Compound  Space group  System  Method  Remark  Result
2L-PbCr<sub>2</sub>Te<sub>4</sub>  -  -  ML-r2SCAN+rVV10  this method failed a lab check  work of separation 0.395 J/m²
tetragonal Bi<sub>4</sub>Cl<sub>3</sub>IO<sub>4</sub>  No. 99  -  ML-r2SCAN+rVV10  -  electron effective mass 0.33 m_e
tetragonal As<sub>4</sub>Be<sub>2</sub>SiSn  No. 82  point defect C<sub>As</sub>  ML-HSE06  further charges may be stable  transition level above valence band (0/-1) 0.04 eV
cubic gallium monophosphide  No. 216  point defect Na<sub>i</sub>  an ML model of the study of a defect (r2SCAN, against HSE06's band edges)  further charges may be stable  defect's formation energy in mid-gap, under the growth that favours it 2.03 eV
AlF<sub>3</sub>(01-12) deposited on MnSe(100)  -  -  ML-r2SCAN+rVV10 with HSE06 band edges  -  valence offset (film less substrate) -7.25 eV
ScCu<sub>2</sub>Ga on top of β-Ga<sub>2</sub>O<sub>3</sub>(-201)  -  -  ML-r2SCAN  -  interface energy -2.07 J/m²
Sc7Si3  I4/mcm  -  ML-r2SCAN  -  shear modulus 49 GPa
orthorhombic Mg<sub>8</sub>O<sub>4</sub>Se<sub>6</sub>Ti  No. 40  -  ML-r2SCAN+rVV10  -  formation energy -2.07 eV/atom
NiSb<sub>2</sub> on top of InGaAs<sub>2</sub>(001)  -  -  ML-r2SCAN with HSE06 band edges  this method failed a lab check  electron barrier 0.09 eV
trigonal CaFrH<sub>6</sub>Mn  No. 156  -  ML-r2SCAN  -  estimated band gap 0.55 eV
ScAuSn(100) deposited on La<sub>2</sub>Zr<sub>2</sub>O<sub>7</sub>(110)  -  -  ML-r2SCAN+rVV10 with HSE06 band edges  -  valence offset (film less substrate) 4.03 eV
GaAs/ZnSe<sub>1−x</sub>Te<sub>x</sub> (x = 0.5), strained to ZnSe (110)  -  -  ML-HSE06 + spin-orbit coupling  this method failed a lab check  electron barrier from the first layer into the second 0.48 eV
a-La<sub>0.76</sub>Hf<sub>0.24</sub>O<sub>1.62</sub>  -  -  ML-r2SCAN  a learned potential made the glass  static dielectric constant 24.9
SiO<sub>2</sub>/HfO<sub>2</sub> (amorphous, oxide dipole layer with Eu/Ba = 75/25)  -  -  ML-r2SCAN  a learned potential made the glass; this method failed a lab check; the HfO2 is largely crystalline  threshold shift -0.707 V
cubic iridium  No. 229  single gadolinium impurity atom  ML-r2SCAN  -  heat of solution from its element -0.43 eV
Re  P63/mmc  dilute Hf solute  ML-r2SCAN  -  heat of solution from its element 0.28 eV